Estimates, from a fitted model

Columns: ML-estimated band gap [eV]; ML-estimated coefficient of thermal expansion [10⁻⁶/K]; ML-estimated high-frequency relative permittivity; ML-estimated total thermal conductivity [W/(cm K)]
Sr5.6Mg1.4H12Br2 = 3.84 20.0 3.8 0.018
Ba₂SrAl₂As₄ = 1.24 12.7 9 0.011
Na₂CdSnSe₄ = 2.08 19.4 5.5 0.009
Cu₁.₈Na₀.₂GeS₃ = 1.74 11.0 7.7 0.012
Al₀.₃In₀.₇N = 2.01 4.8 5.6 0.22
K₀.₁Ag₀.₉SbO₃ = 2.52 10.0 4.0 0.031
Na₀.₉₅K₀.₀₅MgSb = 0.94 24.9 7.9 0.024
CsIn₀.₃Sc₀.₇Sn₂S₆ = 2.31 15.0 5.2 0.0074